| Formula | Space group | System | Functional | Remark | Result |
|---|---|---|---|---|---|
| Si(111) with a Ti2In5 overlayer, with C segregated at the interface | - | - | ML-r2SCAN with HSE06 band edges | this method failed a lab check | electron injection barrier 0.5 eV |
| Rb4PoSe | P4/mmm | neutral Po vacancy, Po-rich | ML-r2SCAN+rVV10 | - | formation enthalpy 3.6 eV |
| R-3m RbLuO2(10-14) on F-43m AlAs(110) | - | - | ML-r2SCAN+rVV10 | this method failed a lab check | work of separation 0.8 J/m2 |
| a-Si0.39Mg0.31Al0.24Y0.06O1.54 | - | - | ML-DFT-r2SCAN | a learned potential made the glass | formation energy E_f -3.0 eV atom⁻¹ |
| S8 Si3 Te1 | No. 166 | calculated at 300 K | ML-r2SCAN+rVV10 | - | isotopically pure κph 9 W/mK |
| Hf2TiSnN | Cmcm | - | ML-DFT-r2SCAN | - | K0 152 GPa |
| Ag1 Cs2 F6 Sc1 | No. 225 | - | ML-r2SCAN+rVV10 | - | formation energy from the elements -3.3 eV atom⁻¹ |
| a-Sb56Se20Te24 | - | - | ML-r2SCAN+rVV10 | a learned potential made the glass | mass per unit volume 5.8 g/cc |
| amorphous Hf50Zr38Ta12 oxynitride with 29% N | - | - | ML-DFT-r2SCAN | a learned potential made the glass | εs 25 |
| a-SiTiOxNy (Si:Ti = 96:4, O:N = 94:6) | - | - | ML-DFT-r2SCAN | a learned potential made the glass | predicted energy gap including band tails 3.2 eV |
| Ag1 As3 Cu3 Ge1 Zr4 | No. 216 | - | ML-DFT-PBEsol | - | modulus of elasticity in shear 47 GPa |
| CaMo3O10 | P21/c | F on O's site, in the growth that favours it most | ML-r2SCAN with HSE06 band edges | further charges may be stable | formation energy with the Fermi level at midgap -0.4 eV |
| Co3 Ga1 Sc4 | No. 166 | - | ML-r2SCAN, quasi-harmonic to first order | - | αV/3 at room temperature (r2SCAN) 12 ×10⁻⁶ K⁻¹ |
| Al3 C3 Ta4 W2 (100) surface | No. 15 | - | ML-DFT-r2SCAN | - | surface energy γ 2.4 J/m2 |
| ZrO2(001) [P4_2/nmc] on a Cu2CdSiTe4(103) [I-42m] substrate | - | - | ML-r2SCAN+rVV10 with HSE06 band edges | - | valence band step from Cu2CdSiTe4 to ZrO2 -4.0 eV |
| O9 Sn1 Sr3 Ti2 | No. 115 | - | ML-DFT-r2SCAN | - | predicted band gap Eg 2.8 eV |
| amorphous Ti53Si47 oxynitride with 36% N | - | - | ML-DFT-r2SCAN | a learned potential made the glass | formation energy E_f -2.2 eV atom⁻¹ |
| magnesium in aluminum at 550 K | - | - | ML-DFT-r2SCAN | - | grain boundary segregation free energy -0.3 eV |
| Al1 Mg5 Pd4 | No. 123 | - | ML-DFT-r2SCAN | - | K0 89 GPa |
| RuO2(101) [P4_2/mnm] on TaB2(10-12) [P6/mmm] | - | - | ML-r2SCAN+rVV10 | this method failed a lab check | work of separation 4.0 J/m2 |
| a-Al0.57Mg0.32Ta0.11O1.45 | - | - | ML-DFT-r2SCAN | a learned potential made the glass | formation energy E_f -3.0 eV atom⁻¹ |
| C12H9N5PtS2 | No. 2 | temperature: 300 | ML-DFT-r2SCAN | - | direction-averaged phonon thermal conductivity of the isotopically pure crystal at room temperature from the Boltzmann transport equation with r2SCAN 1.6 W/mK |
| SnO monolayer/VSe2 | - | - | ML-r2SCAN+rVV10 with HSE06 band edges | this method failed a lab check | electron injection barrier 2.8 eV |
| monolayer ZrS3 on Sn(100) | - | - | ML-r2SCAN+rVV10 with HSE06 band edges | this method failed a lab check | electron injection barrier 0.1 eV |
| F6 In1 Na1 Tl2 | No. 225 | - | ML-DFT-r2SCAN | - | mh 2.4 m_e |
| a-Hf0.45La0.34B0.21O1.725 | - | - | ML-r2SCAN+rVV10 | a learned potential made the glass | ΔEf -3.6 eV atom⁻¹ |
| amorphous Ta73Hf15Te12 oxide | - | - | ML-r2SCAN with HSE06's shift | a learned potential made the glass; this method failed a lab check | predicted E_Tauc 4.5 eV |
| Al1 In1 Ir1 O6 | No. 163 | - | ML-DFT-HSE06 | - | optical permittivity ε_opt 6.7 |
| Mn2MoO5 | I41/amd | (100) surface | ML-DFT-r2SCAN | - | ionization energy 4.9 eV |
| HfZrRe2 | Fm-3m | - | ML-r2SCAN+rVV10 | - | K0 222 GPa |
| Bi6 Ca1 La1 | No. 123 | - | ML-r2SCAN+rVV10 | - | predicted band gap Eg 0.0 eV |
| Cu(001) on LaInO3(001) (orthorhombic perovskite structure) | - | - | ML-r2SCAN+rVV10 | this method failed a lab check | work of separation 1.5 J/m2 |